compound  symmetry  method  result
R3m BaTiO3(11-20) on P4/nmm BaHfN2(001)  -  ML-r2SCAN+rVV10  interface dipole 1.42 eV
BaBPIr₈Rh₂  I4mm  ML-DFT-r2SCAN  reflectance (550 nm) 60.7 %